Within ML-DFT (r2SCAN), TbIr4As12 (Im-3) is found to have an imaginary dielectric function ε2 (interband only) at 3 eV of 21.7. Within ML-r2SCAN+rVV10, tetragonal BaGe₂GdO (P4/mmm, No. 123) is found to have an imaginary dielectric function ε2 (interband only) at 3 eV of 9.2. Within ML-DFT (r2SCAN), orthorhombic La₂Pd₅Zr₅ (Cmc2₁, No. 36) is found to have an imaginary dielectric function ε2 (interband only) at 3 eV of 11.7. hexagonal LaCo₄B (P6/mmm, No. 191) was studied in ML-DFT (r2SCAN), where its imaginary dielectric function ε2 (interband only) at 3 eV equals 14.9.